Machine-learning estimates, not calculations

- R-3m PdCoO2(01-12) on Fm-3m Ag(110): surrogate r2SCAN+rVV10 work of separation 1.54 J/m^2
- TiSe(10-10) [P63/mmc] on BiO2(11-1) [C2/c]: surrogate r2SCAN+rVV10 (remark: this method failed a lab check: work of separation) work of separation 4.17 J/m^2
- CuAl2(110) [I4/mcm] on SbI3(01-12) [R-3]: surrogate r2SCAN+rVV10 (remark: this method failed a lab check: work of separation) work of separation 0.81 J/m^2
- I4/mcm Ta2Ni(110) on P63/mmc V2AlC(0001): surrogate r2SCAN+rVV10 work of separation 5.68 J/m^2
- BaNb7O9(001) [P4/mmm] on CuAl2(110) [I4/mcm]: surrogate r2SCAN+rVV10 work of separation 1.28 J/m^2
- P-3m1 PdTe2(0001) on Im-3m W(111): surrogate r2SCAN+rVV10 work of separation 2.63 J/m^2
- NbTe4(100) [P4/mcc] on Mo3Ge(110) [Pm-3n]: surrogate r2SCAN+rVV10 work of separation 2.62 J/m^2
- Re(0001) [P63/mmc] on Co2Si(101) [Pnma]: surrogate r2SCAN+rVV10 work of separation 5.3 J/m^2
- RuAl(110) on top of BaO-ended BaZrO3(001) (cubic perovskite structure): surrogate r2SCAN+rVV10 (remark: this method failed a lab check: a work of adhesion's change between two substrates) work of separation 0.98 J/m^2
- TmMg(110) [Pm-3m] on Y2BiO2(103) [I4/mmm]: surrogate r2SCAN+rVV10 work of separation 1.83 J/m^2
- Nb3B2(100) [P4/mbm] on NiSb2(010) [Pnnm]: surrogate r2SCAN+rVV10 work of separation 2.86 J/m^2
- PdHg(110) [P4/mmm] on NiSi2(111) [Fm-3m]: surrogate r2SCAN+rVV10 work of separation 2.14 J/m^2
- Cmcm YSi(111) on R-3c GaBO3(10-11): surrogate r2SCAN+rVV10 (remark: this method failed a lab check: work of separation) work of separation 1.65 J/m^2
- Bi(0001) on top of TeO2(101) (paratellurite structure): surrogate r2SCAN+rVV10 (remark: this method failed a lab check: a work of adhesion's change between two substrates) work of separation 0.27 J/m^2
- Ca(111) on Ni2Si(100) (Co2Si structure): surrogate r2SCAN+rVV10 (remark: this method has passed no lab check, and failed one on pairs that react) work of separation 2.65 J/m^2
- IrO2(110) [P42/mnm] on Ga(001) [Cmce]: surrogate r2SCAN+rVV10 work of separation 2.29 J/m^2
- ZnSiAs2(100) [I-42d] on CaZrO3(010) [Pnma]: surrogate r2SCAN+rVV10 work of separation 0.71 J/m^2
- IrGe(101) [Pnma] on NbGa3(101) [I4/mmm]: surrogate r2SCAN+rVV10 work of separation 3.05 J/m^2
- V8N(110) [P42/mnm] on FeAl3Si2(001) [Pbcn]: surrogate r2SCAN+rVV10 work of separation 4.45 J/m^2
- SrMg2Bi2(0001) [P-3m1] on GaSe(0001) [P63/mmc]: surrogate r2SCAN+rVV10 work of separation 0.25 J/m^2
- Bi4Se3(0001) [R-3m] on RbLaO2(0001) [R-3m]: surrogate r2SCAN+rVV10 (remark: this method failed a lab check: work of separation) work of separation 0.33 J/m^2
- ErMg(111) [Pm-3m] on NaI(110) [Fm-3m]: surrogate r2SCAN+rVV10 (remark: this method failed a lab check: work of separation) work of separation 0.66 J/m^2
- Y(0001) on top of CaMoO4(001) (scheelite structure): surrogate r2SCAN+rVV10 (remark: this method failed a lab check: a work of adhesion's change between two substrates) work of separation 2.61 J/m^2
- Ag(111) [Fm-3m] on Sc5Ge3(0001) [P63/mcm]: surrogate r2SCAN+rVV10 work of separation 2.22 J/m^2
- TaN(100) [Fm-3m] on ZrTe2(0001) [P-3m1]: surrogate r2SCAN+rVV10 work of separation 0.99 J/m^2
- Mo3Ge(100) [Pm-3n] on Xe(100) [Fm-3m]: surrogate r2SCAN+rVV10 (remark: this method failed a lab check: work of separation) work of separation 0.29 J/m^2
- ZrMo2(111) [Fd-3m] on W(110) [Im-3m]: surrogate r2SCAN+rVV10 work of separation 6.02 J/m^2
- TaNi2(112) [I4/mmm] on Sb2Te(0001) [P-3m1]: surrogate r2SCAN+rVV10 work of separation 2.55 J/m^2
- V(110) on top of Si-ended W5Si3(110) (W5Si3 structure): surrogate r2SCAN+rVV10 (remark: this method has passed no lab check, and failed one on pairs that react) work of separation 4.77 J/m^2
- Ti(10-11) [P63/mmc] on Y2O3(110) [Ia-3]: surrogate r2SCAN+rVV10 (remark: this method failed a lab check: work of separation) work of separation 2.36 J/m^2
- Fm-3m MgO(100) on F-43m InSb(110): surrogate r2SCAN+rVV10 work of separation 0.27 J/m^2
- WC(10-11) [P-6m2] on GeO2(10-10) [P3121]: surrogate r2SCAN+rVV10 (remark: this method failed a lab check: work of separation) work of separation 3.85 J/m^2